NbScO4 [P21/c]
functional: ML-r²SCAN
lattice vibrational free energy at 200 K: 58.8 meV per atom